Estimated by a model fitted to DFT

compound; symmetry; system; functional; remark; result
alpha-quartz SiO2; P3221; Ga_Si-Y_Si pair; ML-estimated HSE06; shallow levels aren't counted; +1/0 thermodynamic level (from VBM) 1.09 eV
θ-Al2O3; -; Ge_Al-V_O pair; estimated HSE06; shallow levels aren't counted; +1/0 level, VBM-referenced 5.25 eV
4H-SiC; -; H_Si-Sc_Si pair; surrogate HSE06; shallow levels aren't counted; -3/-4 ionization level above the VBM 3.09 eV
monoclinic HfO2; -; Li at a site normally held by Hf as a nearest neighbour of Zr substituting for Hf; ML-predicted HSE06; shallow levels aren't counted; location of ε(-1/-3) above the valence band edge 1.73 eV
monoclinic ZrO2; P21/c; In_Zr substitutional defect and a single Ba atom replacing Zr on neighbouring sites; estimated HSE06; shallow levels aren't counted; location of ε(0/-1) above the valence band edge 0.83 eV